According to ML-DFT (r2SCAN), CrGe₂ (space group Cmcm, orthorhombic) has a transverse contraction ratio of 0.163.

According to ML-r2SCAN+rVV10, Se14H14CdN2O5S2 (space group C2/c) has a predicted slope of the minimum direct gap vs. ln(V/V0) of 1.15 eV.

According to ML-DFT (r2SCAN), Ba₅Ag₂Zn (space group I4/mcm, tetragonal) has a bulk modulus of 16 GPa.

At the ML-r2SCAN+rVV10 level, Ba₂SnO₂Se₂ (space group P2₁/m, monoclinic) shows an energy offset between the first and second valence bands of 0.172 eV.